Q: What does ML-r²SCAN give for Mg₂Pd₃O₈ [C2/m]?
A: The heat of formation is -1.3 eV per atom.

Task: estimate the ML-r2SCAN+rVV10 with HSE06 band edges result for monolayer MoSe2 on Zn(0001) (remark: this method failed a lab check).
Answer: Schottky barrier to the conduction band 0.6 eV